Estimated by a model fitted to DFT

Compound; Symmetry; Case; Functional; Migration barrier [eV]
SiC; F-43m; Ta migration by the interstitial mechanism, 3C, charge +3; ML-r2SCAN; 2.14